Predictions of a model fitted to DFT for known or invented materials (not calculations):

[ML-r2SCAN+rVV10 shifted to the HSE06 gap] monoclinic K2Bi2PuS6 in C2/m: direct absorption onset at α = 10 μm⁻¹ = 2.71 eV
[ML-r2SCAN shifted to the HSE06 gap] triclinic BeB2O4 in P-1: direct absorption onset at α = 10 μm⁻¹ = 10.09 eV